Estimates, from a fitted model

For each compound: ML-estimated band gap [eV]; ML-estimated modulus of rigidity [GPa]
KLa2AgS4: 2.54, 23.7
Bi0.25P0.75: 0.30, 24.8
VCo0.25Fe1.75HO5: 1.42, 44.8
AlSnNO4: 3.43, 46.9
AsH5NO3: 5.32, 10.8
Sr3S4FeCl: 1.56, 23.1
Sn2Sb5BrO9: 2.72, 25.1
Na3AgHf3Se8: 1.61, 20.8
Sr1.96Cd0.04ZnReO6: 1.08, 50.0
Ca2CoAg2Se5: 1.02, 20.8
Ba2Hg3Zn0.06Be6.94O14: 3.01, 39.4
PbMnSe3: 0.73, 18.9
SnBiTe3: 0.17, 16.4
BaGd0.7Y0.3CoCuO5: 1.28, 66
Cs3V9P3Mn4O36 [#12]: 1.75, 31.9
Ag5As(S2Br)2: 1.92, 10.5